formula; space group; case; method; remark; result
CdZnTe2(100) [zincblende (110)] on a Ba2BiSbO6(11-20) substrate; -; -; ML-r²SCAN+rVV10 with HSE06 band edges; -; valence offset (film less substrate) 1.1 eV
amorphous Si37Ta36La27 oxide; -; -; ML-r2SCAN; a learned potential made the glass; formation energy -3.2 eV/atom
Na6MnTe4 (sodium manganese telluride); P6_3mc; -; ML-r2SCAN; -; shear modulus 9 GPa
Li2BaCa2Si2 (lithium barium calcium silicide); R-3m; (10-11) facet; ML-RPBE; -; adsorption energy of S by RPBE -2.3 eV
crystalline Rh3Cu on amorphous HfO2; -; -; ML-r2SCAN; "a learned potential made the glass; this method failed a lab check"; effective work function 4.8 eV
I4/mcm CuAl2(110) on Fm-3m Cu(110), fit 4; -; -; ML-r²SCAN+rVV10; this method failed a lab check; work of separation 3.3 J/m²
monolayer antimonene on Sn(100); -; -; ML-r²SCAN+rVV10 with HSE06 band edges; this method failed a lab check; electron barrier 0.7 eV
Sr3As4 (strontium arsenide); Fdd2; C_As; ML-DD-RSH-CAM; further charges may be stable; transition level above valence band (0/-1) 1.1 eV
intermetallic ZrCo5Cu2; I4/mmm; -; ML-r2SCAN; -; bulk modulus 168 GPa
Ca2Cd7Hg7S16 (calcium cadmium mercury sulfide); F-43m; -; ML-HSE06; -; estimated band gap 1.6 eV
β-Al1.5Ga0.5O3/β-Al0.75Ga1.25O3 heterojunction, strained to β-AlGaO3 (010); -; -; an ML model of a dielectric-dependent hybrid + SOC; this method failed a lab check; hole barrier from the first layer into the second -0.2 eV
NdMg2(100) grown on SnO2(100), lattice match 2; -; -; ML-r²SCAN+rVV10; this method failed a lab check; work of separation 3.8 J/m²
NiPt(BO3)2; Cm; -; ML-r²SCAN+U+rVV10; -; hole mass 3.1 m_e
CdGa4Sb4Se; R3m; Si on Ga's site; ML-r²SCAN+rVV10 with HSE06 band edges; further charges may be stable; transition level above valence band (+1/0) 0.8 eV
Ba7Er4Te9S4; Ama2; -; ML-r²SCAN and r²SCAN+rVV10; -; electronic permittivity 6.2
melt-quenched amorphous Zn-Ge-Mg-O (cation ratio Zn:Ge:Mg = 46:41:13); -; -; ML-r²SCAN+rVV10; a learned potential made the glass; Young's modulus 85 GPa
arsenic telluride; C2/m; (100) facet; ML-r2SCAN; -; surface energy 0.1 J/m2
intermetallic Cr3Re; Pm-3n; (210) facet; ML-r2SCAN; -; work function 4.5 eV
GeRh3; Pm-3m; -; ML-r2SCAN; -; phonon-limited resistivity at 300 K 21 μΩ cm
Ta2Ni3Si4 (tantalum nickel silicide); Cmce; -; ML-r2SCAN; -; estimated band gap 0.0 eV
In3N (indium nitride); R3m; v_N×, N-rich regime; ML-r2SCAN; -; formation energy 0.4 eV
Fm-3m TiN(100) on P21212 As2SO6(001); -; -; ML-r²SCAN+rVV10 with HSE06 band edges; this method failed a lab check; electron barrier 1.6 eV
intermetallic La2AgZn9; P4/mmm; -; ML-r2SCAN; -; formation energy -0.2 eV/atom
C5H5N3O; P2_1/c; -; ML-r²SCAN+rVV10; -; mean electron effective mass 4 m_e